Task: estimate the ML-r2SCAN+rVV10 with HSE06 band edges result for Cu(001)/Li₂O(111) (antifluorite structure).
Answer: electron injection barrier 4.61 eV

Q: What does ML-r2SCAN+rVV10 with HSE06 band edges give for Ga(010)/Al₂SiO₅(101) (andalusite structure)?
A: The electron injection barrier is 2.80 eV.

Q: What does ML-r2SCAN+rVV10 with HSE06 band edges give for La(111)/LiYF₄(101) (scheelite structure)?
A: The electron injection barrier is 2.54 eV.

Task: estimate the ML-r2SCAN+rVV10 with HSE06 band edges result for Ir(111)/PbF₂(110) (fluorite structure).
Answer: electron injection barrier 2.93 eV